MgGeP2 (100) [I-42d]/GaP (110) [F-43m] by ML-r2SCAN+rVV10 (remark: this method failed a lab check) => work of separation per unit area 1.13 J/m2
Al1 Cd3 Mg8 Se12 (11-1) surface (Cm) by ML-r2SCAN meta-GGA => surface formation energy 0.46 J/m2
ScAg6O8 (C2/m) by ML-r2SCAN+U+rVV10 => modulus of rigidity (G) 21.0 GPa
LiSm2YTe5 (Fddd), Li on Y's site, in the growth that favours it most by ML-r2SCAN with HSE06 band edges (remark: further charges may be stable) => formation energy for EF in the middle of the band gap 0.78 eV
H1 Re4 Ti4 (101) surface (P4/mmm) by ML-r2SCAN meta-GGA => WF 4.10 eV
Ru2Si contact to c-BN (110) by ML-r2SCAN with HSE06 band edges (remark: this method failed a lab check) => n-SBH 3.02 eV
C6H5F2BrO (P21/c) by ML-r2SCAN+rVV10 => electron band mass 4.7 m₀
amorphous Si74Al10Y10Sr6 oxide by ML-HSE06 hybrid DFT (remark: a learned potential made the glass) => estimated bandgap with tail states 5.82 eV